A fitted model's guesses for materials that may not exist (not calculations).

Crystal  Space group  System  Theory  Remark  Result
CdO$_{6}$V$_{2}$  C2/m  -  ML-r2SCAN+rVV10  -  m$_{h}$* 2.14 m0
Al$_{8}$As$_{7}$P  F$\bar{4}$3m  neutral aluminum vacancy, aluminum chemical potential at its upper limit  ML-DFT-r2SCAN  -  defect formation enthalpy ΔH$_{f}$ 4.81 eV
CuGaLa$_{2}$Se$_{5}$  Cmc2$_{1}$  gadolinium on the lanthanum site, optimal growth conditions for forming the defect  ML-r2SCAN+rVV10 with HSE06 band edges  further charges may be stable  formation energy with the Fermi level at midgap 0.08 eV
Cmc21 SrBi2Ta2O9(110) on R-3m Sb2Te3(0001)  -  -  ML-r2SCAN+rVV10 with HSE06 band edges  -  valence band offset E$_{v}$(SrBi$_{2}$Ta$_{2}$O$_{9}$) − E$_{v}$(Sb$_{2}$Te$_{3}$) -2.37 eV
PrPt$_{5}$  P6/mmm  (11$\bar{2}$0) facet  ML-DFT-r2SCAN  -  WF 4.57 eV
S$_{4}$SnSr$_{2}$  Cmmm  (110) facet, from the bulk band edges  ML-DFT-HSE06  -  IP 4.40 eV
AsO$_{2}$SbSr$_{5}$  C2/c  (10$\bar{1}$) facet  ML-DFT-r2SCAN  -  IP 2.39 eV
CaEu2Cu2O6  C2/c  (113) surface  ML-r2SCAN+rVV10  -  surface energy per unit area 1.23 J/m2